# A fitted model's guesses for possibly hypothetical materials (not calculations)

an ML model of the study of a defect (r²SCAN+rVV10, against HSE06's band edges) gives B in an interstitial position in tetragonal BaAgTeF [P4/mmm, tetragonal] (remark: further charges may be stable) a formation energy of the defect with the Fermi level at mid-gap, under growth conditions that favour it of 4.83 eV.

ML-DFT-r2SCAN gives the (011) facet of orthorhombic Pu4S10(LiS4) [P212121, orthorhombic] a surface energy of 0.35 J m-2.

ML-DFT-r2SCAN gives an YGa2 contact to aluminum phosphide (110) an interface energy of 0.50 J m-2.

ML-DFT-r2SCAN gives monoclinic BaY6Mn2S12 [C2/m, monoclinic] a mean linear CTE at room temperature of 12.7 ppm/K.

ML-DFT-r2SCAN gives amorphous SiO2/HfO2 with a mixed-oxide dipole layer (75% Sc, 25% Cs) (remark: a learned potential made the glass; this method failed a lab check; the HfO2 is largely crystalline) a gate threshold voltage shift of -0.625 V.

ML-r²SCAN+rVV10 predicts that I4/mmm NbGa3(101) on I41/amd Sn(101), fit 2 (remark: this method failed a lab check) has a W_sep of 2.01 J m-2.

ML-r²SCAN with hybrid band edges predicts that a film of a-Be0.6Ti0.4O1.4 on gallium nitride (remark: a learned potential made the glass; this method failed a lab check) has an electron tunneling barrier of 1.05 eV.

ML-r²SCAN with HSE06 band edges predicts that a Mg substitutional on In in monoclinic SrInF5 [C2/c, monoclinic] (remark: further charges may be stable) has a trap level Et − Ev (0/-) of 3.18 eV.

ML-DFT-HSE06 gives tetragonal PaPuO6(121) [I4/m, tetragonal] (from the bulk band edges) an ionization potential of 8.22 eV.

ML-RPBE gives KSbO3-type La3Ir3O11(100) a DFT (RPBE) adsorption energy for O* of 1.61 eV.

ML-r²SCAN+rVV10, from the Fermi surface predicts that orthorhombic CdBi2 [Pnnm, orthorhombic] has a mean intraband plasma frequency of 5.85 eV.

ML-r²SCAN+rVV10 gives trigonal Na4Mg2Sn6B9N9Se16 [P3m1, trigonal] an average electron effective mass of 0.28 mₑ.

ML-DFT-r2SCAN predicts that Fe and V on each other's sites in cubic Fe2VAl [Fm-3m, cubic] (charge: 0) has a swap energy ΔE_swap for two nearby atoms of 1.41 eV.

ML-DFT-HSE06 gives orthorhombic LiCdZrF7 [Cmcm, orthorhombic] an ε_inf of 2.28.

ML-DFT-r2SCAN predicts that a-SiAlLaOx (Si:Al:La = 53:32:15) (remark: a learned potential made the glass) has an E_form of -3.11 eV/atom.

ML-DFT-HSE06 predicts that CsCrGe2Cl8 [C2221] has a predicted E_gap of 2.72 eV.